Hf₃Tl₆TeO₁₂ [P1, #1]
functional: ML-r²SCAN
predicted Eg: 1.73 eV

ScPd5Au4 [Cmmm], (100) surface
functional: ML-RPBE
ΔE_CH₃* (RPBE): 1.05 eV